Estimates for ideal, clean interfaces

Q: What does ML-estimated r2SCAN+rVV10 give for the hafnium(0001)–niobium nitride (110) interface (remark: this method has passed no lab check, and failed one on pairs that react)?
A: The interface separation energy is 4.2 J/m^2.

Q: What does ML-estimated r2SCAN+rVV10 give for zirconium disilicide (001) (Cmcm)/BaAg<sub>5</sub>(10-10) (P6/mmm)?
A: The work of separation per unit area is 1.8 J/m^2.

Q: What does ML-estimated r2SCAN+rVV10 give for Ti<sub>6</sub>O(0001) (P-31c)/magnesium(10-11) (P6<sub>3</sub>/mmc)?
A: The work of separation per unit area is 2.5 J/m^2.

Task: estimate the ML-estimated r2SCAN+rVV10 result for MgBe<sub>2</sub>N<sub>2</sub>(10-11) (P-3m1)/carbon(100) (Fd-3m).
Answer: work of separation per unit area 2.1 J/m^2

Q: What does ML-estimated r2SCAN+rVV10 give for pentamolybdenum trisilicide (101) (I4/mcm)/NbPd<sub>3</sub>(101) (I4/mmm)?
A: The work of separation per unit area is 4.7 J/m^2.

Q: What does ML-estimated r2SCAN+rVV10 give for lithium fluoride (100) (Fm-3m)/Rb<sub>2</sub>PtS<sub>2</sub>(011) (Immm)?
A: The work of separation per unit area is 0.3 J/m^2.

Task: estimate the ML-estimated r2SCAN+rVV10 result for erbium(0001) (P6<sub>3</sub>/mmc)/tungsten(110) (Im-3m).
Answer: work of separation per unit area 3.7 J/m^2

Q: What does ML-estimated r2SCAN+rVV10 give for dimolybdenum boride (101) (I4/mcm)/Sc<sub>3</sub>InN(100) (Pm-3m)?
A: The work of separation per unit area is 3.5 J/m^2.

Task: estimate the ML-estimated r2SCAN+rVV10 result for niobium phosphide (103) (I4<sub>1</sub>md)/potassium sulfide (110) (Fm-3m) (remark: this method failed a lab check: work of separation).
Answer: work of separation per unit area 0.7 J/m^2

Q: What does ML-estimated r2SCAN+rVV10 give for Imma BaPbO3(121) on Immm K2PtS2(011)?
A: The work of separation per unit area is 0.6 J/m^2.

Q: What does ML-estimated r2SCAN+rVV10 give for K(110) on SiC(110) (zinc blende structure) (remark: this method failed its lab check)?
A: The interface separation energy is 1 J/m^2.

Task: estimate the ML-estimated r2SCAN+rVV10 result for vanadium aluminum carbide (0001) (P6<sub>3</sub>/mmc)/FeNi(101) (P4/mmm).
Answer: work of separation per unit area 5.1 J/m^2

Q: What does ML-estimated r2SCAN+rVV10 give for HoTl(100) (Pm-3m)/neodymium monosulfide (100) (Fm-3m)?
A: The work of separation per unit area is 1.5 J/m^2.

Task: estimate the ML-estimated r2SCAN+rVV10 result for the sodium(110)–lanthanum indate (010) interface (remark: this method failed a lab check: a work of adhesion's change between two substrates).
Answer: interface separation energy 2.5 J/m^2

Q: What does ML-estimated r2SCAN+rVV10 give for iridium(111) (Fm-3m)/magnesium metavanadate (001) (C2/m) (remark: this method failed a lab check: work of separation)?
A: The work of separation per unit area is 1.3 J/m^2.

Q: What does ML-estimated r2SCAN+rVV10 give for F-43m TiPtGe(100) on Amm2 BaTiO3(100)?
A: The work of separation per unit area is 1.5 J/m^2.

Task: estimate the ML-estimated r2SCAN+rVV10 result for technetium(10-10) (P6<sub>3</sub>/mmc)/SrAg<sub>5</sub>(11-21) (P6/mmm).
Answer: work of separation per unit area 2.6 J/m^2

Task: estimate the ML-estimated r2SCAN+rVV10 result for hafnium nitride (100) (Fm-3m)/zirconia(100) (P4<sub>2</sub>/nmc) (remark: this method failed a lab check: work of separation).
Answer: work of separation per unit area 1.8 J/m^2

Q: What does ML-estimated r2SCAN+rVV10 give for Pm-3n Nb3Sn(100) on P63/m Si3N4(10-10) (remark: this method failed a lab check: work of separation)?
A: The work of separation per unit area is 2.8 J/m^2.

Task: estimate the ML-estimated r2SCAN+rVV10 result for I4/m Ta4N5(001) on P-31m CdAs2O6(10-12) (remark: this method failed a lab check: work of separation).
Answer: work of separation per unit area 2.4 J/m^2

Task: estimate the ML-estimated r2SCAN+rVV10 result for Nb<sub>3</sub>Si<sub>2</sub>(100) (P4/mbm)/YGe(111) (Cmcm).
Answer: work of separation per unit area 2.6 J/m^2

Q: What does ML-estimated r2SCAN+rVV10 give for Fm-3m ScS(100) on P63/mmc GaS(0001) (remark: this method failed a lab check: work of separation)?
A: The work of separation per unit area is 0.4 J/m^2.

Q: What does ML-estimated r2SCAN+rVV10 give for Fd-3m ScNi2(111) on Pm-3m CoGa(111)?
A: The work of separation per unit area is 4 J/m^2.

Task: estimate the ML-estimated r2SCAN+rVV10 result for the iron(110)–α-cristobalite-structured silica(111) interface (remark: this method failed a lab check: a work of adhesion's change between two substrates).
Answer: interface separation energy 1.2 J/m^2

Task: estimate the ML-estimated r2SCAN+rVV10 result for yttrium disilicide (001) (I4<sub>1</sub>/amd)/copper cadmium germanium selenide (001) (I-42m) (remark: this method failed a lab check: work of separation).
Answer: work of separation per unit area 1.2 J/m^2

Q: What does ML-estimated r2SCAN+rVV10 give for I4/mcm W5Si3(110) on Fm-3m Pt(110)?
A: The work of separation per unit area is 5.2 J/m^2.

Q: What does ML-estimated r2SCAN+rVV10 give for zirconium monotelluride (10-10) (P-6m2)/Ir<sub>3</sub>Si(101) (I4/mcm)?
A: The work of separation per unit area is 1.7 J/m^2.

Task: estimate the ML-estimated r2SCAN+rVV10 result for Cd(0001) on Ta-ended Ta2AlC(0001) (211 MAX structure) (remark: this method has passed no lab check, and failed one on pairs that react).
Answer: interface separation energy 3.1 J/m^2

Q: What does ML-estimated r2SCAN+rVV10 give for P-421c Pd4S(110) on P4/mbm Hf3Si2(100)?
A: The work of separation per unit area is 5.5 J/m^2.

Task: estimate the ML-estimated r2SCAN+rVV10 result for lead(100) (Fm-3m)/CoPt(101) (P4/mmm).
Answer: work of separation per unit area 2.1 J/m^2

Q: What does ML-estimated r2SCAN+rVV10 give for AgScO<sub>2</sub>(0001) (R-3m)/cesium hexachlorostannate (111) (Fm-3m)?
A: The work of separation per unit area is 0.7 J/m^2.

Task: estimate the ML-estimated r2SCAN+rVV10 result for P63/mmc Zn(0001) on R-3 NiTiO3(10-11) (remark: this method failed a lab check: work of separation).
Answer: work of separation per unit area 1.1 J/m^2